# Estimates from a network trained on simulations

Calculations on C12H9BrCl2N2O4 in P-1 with ML-r²SCAN+rVV10 shifted to the HSE06 gap yield an Abbe number (ν_d) of 17.
Calculations on F2Na2O8P2PdV in P-1 with ML-r²SCAN+U shifted to the HSE06 gap yield an Abbe number (ν_d) of 14.
With ML-r²SCAN+rVV10 shifted to the HSE06 gap, we obtain for Na5AtI4 in C2/m an Abbe number (ν_d) of 23.
With ML-r²SCAN+rVV10 shifted to the HSE06 gap, we obtain for CaGa2Se4 in I422 an Abbe number (ν_d) of 13.